Estimates from a network trained on simulations for materials that may not exist (not first-principles results)

crystal & space group & method & Young's modulus [GPa] \\
\hline
TlScHf2Se6 & R-3 & ML-r²SCAN+rVV10 & 49 \\